formula & functional & remark & ε(0) \\
\hline
amorphous Si0.69Ca0.15Y0.09Na0.07Ox & ML-r²SCAN & a learned potential made the glass & 6.58 \\
amorphous Si0.53B0.29Al0.18Ox & ML-r²SCAN & a learned potential made the glass & 4.10 \\
amorphous Hf49Ti40Ta11 oxide & ML-r²SCAN & a learned potential made the glass & 22.5 \\
amorphous Zr80Y20 oxide & ML-r²SCAN & a learned potential made the glass & 23.0 \\
amorphous Si89Mg11 oxide & ML-r²SCAN & a learned potential made the glass & 4.34 \\
amorphous N53Hf41Al6 oxide & ML-r²SCAN & a learned potential made the glass & 11.2 \\
amorphous Si50Co34Ti16 oxide & ML-r²SCAN & a learned potential made the glass & 7.43 \\
amorphous Si73C14H13 at 2.258 g/cm³ & ML-r²SCAN & a learned potential made the glass & 15.5 \\
amorphous Ge7Pb63S30 & ML-r²SCAN & a learned potential made the glass & 28.3 \\
amorphous Al57Hf26Mg17 oxide & ML-r²SCAN & a learned potential made the glass & 11.7 \\
amorphous Si66Al34 oxynitride with 53% N & ML-r²SCAN & a learned potential made the glass & 7.8 \\
amorphous Si38Hf37La14Sr11 oxide & ML-r²SCAN & a learned potential made the glass & 12.2 \\